| Formula | Method | Remark | Conduction-band edge of the film above that of the substrate [eV] |
|---|---|---|---|
| Pbcn AlTaO4(010) on P63/mmc WSe2(0001) | ML-r2SCAN+rVV10 with HSE06 band edges | - | 1.22 |
| Li2O (111)/ZrSe2 (0001) stack | ML-r2SCAN+rVV10 with HSE06 band edges | - | 5.27 |
| CoAsS (010)/Cu2CdGeSe4 (001) stack | ML-r2SCAN+rVV10 with HSE06 band edges | - | 0.47 |
| SnS (100)/tetragonal BaTiO3 (110) stack, fit 3 | ML-r2SCAN+rVV10 with HSE06 band edges | - | 0.62 |
| R-3m RbTmO2(10-11) on P63mc BeO(10-10) | ML-r2SCAN+rVV10 with HSE06 band edges | 4f levels left out | -2.64 |
| ScAl3N4 (010) [wurtzite (11-20)]/SrGa4O7 (100) stack | ML-r2SCAN+rVV10 with HSE06 band edges | - | 1.62 |
| hexagonal MoTe2 (0001)/rhombohedral GeTe (11-20) stack | ML-r2SCAN+rVV10 with HSE06 band edges | - | 0.08 |
| RuSb2 (010)/hexagonal MoS2 (0001) stack | ML-r2SCAN+rVV10 with HSE06 band edges | - | -0.73 |
| R-3m TlBiS2(10-14) on Fm-3m BaF2(111) | ML-r2SCAN+rVV10 with HSE06 band edges | - | -3.59 |
| AuI (001)/BP (100) stack | ML-r2SCAN+rVV10 with HSE06 band edges | - | 0.54 |
| rhombohedral Al2O3 (0001)/InPS4 (100) stack | ML-r2SCAN+rVV10 with HSE06 band edges | - | 4.66 |
| InP (111)A/TaBO4 (110) stack | ML-r2SCAN+rVV10 with HSE06 band edges | - | -0.15 |
| CaAgAs (10-10)/Xe (111) stack | ML-r2SCAN+rVV10 with HSE06 band edges | - | -1.59 |
| cubic ZrO2 (111)/SnO2 (100) stack, fit 2 | ML-r2SCAN+rVV10 with HSE06 band edges | - | 2.62 |
| I-42d CuInSe2(101) on R-3m KPrO2(10-14) | ML-r2SCAN+rVV10 with HSE06 band edges | 4f levels left out | -3.46 |
| SrCaSi (100)/RbErO2 (10-14) stack | ML-r2SCAN+rVV10 with HSE06 band edges | 4f levels left out | -0.56 |